Estimates, from a fitted model

Columns: ML-estimated stiffness coefficient C11 [GPa]; ML-estimated enthalpy of formation [eV atom⁻¹]; ML-estimated volume per atom [Å³]; ML-estimated thermal conductivity [W/(m K)]; ML-estimated linear expansion coefficient [10⁻⁶ K⁻¹]
rubidium cerium fluoride RbCeF4 | 90 -4.0 17.15 1.8 18.5
Nb0.17Mn2.83 | 180 -0.07 12.55 5.1 18.3
intermetallic SrTaCo11 | 200 -0.03 13.21 17 10.8
molybdenum carbide MoC | 618 -0.19 10.25 130 4.9
Tb2Ti2Se7 (Fd-3m) | 120 -1.6 22.8 0.73 14.2
lanthanum thallium selenide LaTlSe2 | 68 -1.6 31.3 1.1 14.1
KAlSe2 | 42 -1.4 28.3 1.6 25.1
Ta0.9W0.1 | 290 -0.03 17.85 41 6.8